Surrogate-model predictions

P63/mmc Er(10-10) on R-3 CaSnO3(01-12) was studied in ML-estimated r2SCAN+rVV10 (remark: this method failed a lab check: work of separation), where its W_sep equals 3.13 J/m^2.
Within ML-estimated r2SCAN+rVV10, a Ni2Si (001)/Nb5Te4 (110) stack is found to have a W_sep of 1.75 J/m^2.
Within ML-estimated r2SCAN+rVV10, a Li2Te (111)/Sr2PdO3 (101) stack is found to have a W_sep of 1.11 J/m^2.
Within ML-estimated r2SCAN+rVV10, R-3c LaCuO3(11-20) on P4/mmm MnPd(101) is found to have a W_sep of 3.68 J/m^2.
a SrS2 (112)/SnF3 (100) stack was studied in ML-estimated r2SCAN+rVV10, where its W_sep equals 0.75 J/m^2.
P-3m1 NiTe2(0001) on P-3m1 Ba3MgNb2O9(0001) was studied in ML-estimated r2SCAN+rVV10 (remark: this method failed a lab check: work of separation), where its W_sep equals 0.46 J/m^2.
a HfTe5 (010)/GaGeTe (0001) stack was studied in ML-estimated r2SCAN+rVV10 (remark: this method failed a lab check: work of separation), where its W_sep equals 0.22 J/m^2.
Within ML-estimated r2SCAN+rVV10, a Sb (0001)/C49-type TiSi2 (111) stack (remark: this method has passed no lab check, and failed one on pairs that react) is found to have a W_sep of 0.78 J/m^2.